Q: What does ML-r2SCAN, without spin-orbit coupling, over all directions give for calcium silicon nitride [No. 141]?
A: The conduction-band effective mass is 0.78 m0.

Q: What does ML-r2SCAN+rVV10 give for BaLiH11C8O12 [P4/nmm]?
A: The conduction-band effective mass is 4.1 m0.

Task: estimate the ML-r2SCAN+rVV10 result for ordered KMgAs0.5P0.5 [No. 99].
Answer: conduction-band effective mass 0.236 m0

Q: What does ML-r2SCAN+U give for Sr2CoW2F14 [No. 2]?
A: The conduction-band effective mass is 27.4 m0.